Machine-learning estimates, not calculations

- polar orthorhombic HfO2, empty Hf lattice site with Ag at a site normally held by Hf as its nearest neighbour: ML-HSE06 (remark: shallow levels aren't counted) thermodynamic -6/-7 level above the valence band 2.61 eV
- alpha-quartz SiO2, Cd replacing a Si atom paired with substitutional Zr on the Si sublattice: ML-estimated HSE06 (remark: shallow levels aren't counted) ε(-1/-2) − E_V 3.2 eV
- monoclinic ZrO2, Li at a site normally held by Zr directly beside Ga occupying one Zr site: estimated HSE06 (remark: shallow levels aren't counted) -2/-4 level relative to the VBM 2.16 eV
- Si-I, Ag_Si substitution paired with a V_Si vacancy: ML-HSE06 (remark: shallow levels aren't counted) transition level above valence band (+1/0) 0.14 eV